| Crystal | Space group | System | Method | Remark | Formation energy at the VBM for charge state -1 [eV] |
|---|---|---|---|---|---|
| CaW2TeO9 | P21 | Cl_O defect, under the most favorable growth conditions for the defect | ML-r²SCAN with HSE06 band edges | further charges may be stable | 6.18 |
| Ga2S3 | Cc | H_i defect, under the most favorable growth conditions for the defect | ML-r²SCAN with HSE06 band edges | further charges may be stable | 3.70 |
| Ba2ZnS3 | Pnma | Zn_S defect, under the most favorable growth conditions for the defect | ML-r²SCAN with HSE06 band edges | further charges may be stable | 4.85 |
| SrYF5 | C2/c | Mn on Y's site, in the growth that favours it most | ML-r²SCAN with HSE06 band edges | further charges may be stable | 5.22 |
| ordered CuGaTe0.5S1.5 | C2 | N_Te defect, under the most favorable growth conditions for the defect | ML-r²SCAN with HSE06 band edges | further charges may be stable | 2.67 |
| pyrite-type RuSe2 | - | V_Se defect, under the most favorable growth conditions for the defect | ML-r²SCAN with HSE06 band edges | further charges may be stable | 4.02 |
| Na2Mg2(TeO4)3 | Pbcn | Li_Mg defect, under the most favorable growth conditions for the defect | ML-r²SCAN with HSE06 band edges | further charges may be stable | 2.95 |
| Ag2P3 | C2/m | Ge_P defect, under the most favorable growth conditions for the defect | ML-r²SCAN with HSE06 band edges | further charges may be stable | 1.14 |